crystal & symmetry & case & functional & remark & (0/−) defect level above the top of the valence band [eV] \\
\hline
HgGa$_{4}$Sb$_{4}$Te & R3m, #160 & titanium substituting for mercury & ML-DD-RSH-CAM & further charges may be stable & 0.8 \\
In28Ga4Sb3As8P21 & P312 & As on P's site & ML-r2SCAN+rVV10 with HSE06 band edges & further charges may be stable & 1.1 \\
titanium dioxide (TiO$_{2}$) & P2$_{1}$/c, #14 & nickel substituting for titanium & ML-HSE06 & further charges may be stable & 1.0 \\
PNF$_{2}$ & Cmc2$_{1}$, #36 & fluorine vacancy defect & ML-HSE06 & further charges may be stable & 4.0 \\
ThOSe & P4/nmm & Sc on Th's site & ML-DD-RSH-CAM & further charges may be stable & 0.0 \\
RhSbP & P2$_{1}$/c, #14 & germanium substituting for phosphorus & ML-r2SCAN with HSE06 band edges & further charges may be stable & 0.0 \\
SrGaAlS$_{4}$ & P4/nbm, #125 & scandium substituting for aluminum & ML-r2SCAN with HSE06 band edges & further charges may be stable & 3.8 \\
Ca$_{3}$HfZr$_{2}$N$_{6}$ & C2/m, #12 & molybdenum substituting for nitrogen & ML-HSE06 & further charges may be stable & 1.4 \\
Y$_{4}$Te$_{2}$SeS$_{4}$ & C2/m, #12 & sulfur vacancy defect & ML-r2SCAN with HSE06 band edges & further charges may be stable & 2.0 \\
AsSeBr & P2$_{1}$/m, #11 & arsenic on the selenium site & ML-r2SCAN+rVV10 with HSE06 band edges & further charges may be stable & 0.7 \\
Sr$_{2}$ZnO$_{3}$ & Pnma, #62 & nitrogen substituting for oxygen & ML-HSE06 & further charges may be stable & 2.2 \\
Y$_{3}$FeAlS$_{7}$ & P6$_{3}$, #173 & aluminum on the sulfur site & ML-r2SCAN+rVV10 with HSE06 band edges & further charges may be stable & 1.8 \\
MgGa$_{2}$SnAs$_{4}$ & I$\bar{4}$2m, #121 & vanadium substituting for tin & ML-r2SCAN with HSE06 band edges & further charges may be stable & 0.5 \\
SrBe$_{2}$N$_{2}$ & I4/mcm, #140 & lithium substituting for beryllium & ML-r2SCAN with HSE06 band edges & further charges may be stable & 1.0 \\
K$_{2}$SrS$_{4}$O$_{12}$ & I$\bar{4}$, #82 & potassium on the strontium site & ML-DD-RSH-CAM & further charges may be stable & 2.7 \\
Ba$_{3}$WN$_{4}$ & Pmn2$_{1}$, #31 & native nitrogen interstitial & ML-r2SCAN with HSE06 band edges & further charges may be stable & 1.6 \\
lanthanum chloride (LaCl$_{3}$) & P6$_{3}$/m, #176 & sulfur substituting for chlorine & ML-DD-RSH-CAM & further charges may be stable & 3.6 \\
Na$_{2}$CoO$_{2}$ & Immm, #71 & native oxygen interstitial & ML-HSE06 & further charges may be stable & 1.4 \\
Sr$_{3}$As$_{4}$ & Fdd2, #43 & oxygen substituting for arsenic & ML-HSE06 & further charges may be stable & 0.6 \\
carlinite (thallium(I) sulfide) & - & thallium vacancy defect & ML-r2SCAN+rVV10 with HSE06 band edges & further charges may be stable & 0.1 \\
barium orthotitanate (Ba$_{2}$TiO$_{4}$) & P2$_{1}$/c, #14 & carbon substituting for oxygen & ML-r2SCAN with HSE06 band edges & further charges may be stable & 3.4 \\
Ba$_{2}$SiSe$_{4}$ & P2$_{1}$/m, #11 & aluminum substituting for silicon & ML-r2SCAN+rVV10 with HSE06 band edges & further charges may be stable & 0.8 \\
β-thorium tetrachloride & - & niobium substituting for thorium & ML-r2SCAN+rVV10 with HSE06 band edges & further charges may be stable & 3.0 \\
MgInPTe & Pmn21 & Sb on Te's site & ML-HSE06 & further charges may be stable & 0.6 \\
TlNbO4 & P2/c & Pb on Tl's site & ML-DD-RSH-CAM & further charges may be stable & 3.5 \\
YBS$_{3}$O$_{12}$ & C2/c, #15 & fluorine substituting for oxygen & ML-r2SCAN with HSE06 band edges & further charges may be stable & 3.6 \\
BaSrSiO$_{4}$ & P6$_{3}$/m, #176 & carbon substituting for oxygen & ML-DD-RSH-CAM & further charges may be stable & 5.2 \\
niobium trisulfide (NbS$_{3}$) & P2$_{1}$/c, #14 & carbon substituting for sulfur & ML-HSE06 & further charges may be stable & 1.0 \\
YZr$_{3}$N$_{5}$ & P2$_{1}$2$_{1}$2$_{1}$, #19 & carbon substituting for nitrogen & ML-HSE06 & further charges may be stable & 0.6 \\
cadmium arsenate (Cd$_{3}$(AsO$_{4}$)$_{2}$) & P2$_{1}$/c, #14 & zinc substituting for cadmium & ML-DD-RSH-CAM & further charges may be stable & 5.4 \\
silver orthoborate (Ag$_{3}$BO$_{3}$) & R$\bar{3}$c, #167 & nitrogen substituting for oxygen & ML-r2SCAN with HSE06 band edges & further charges may be stable & 1.6 \\
Rb2PtCl6 & Fm-3m & Dy on Pt's site & ML-HSE06 & further charges may be stable; 4f levels left out & 0.7 \\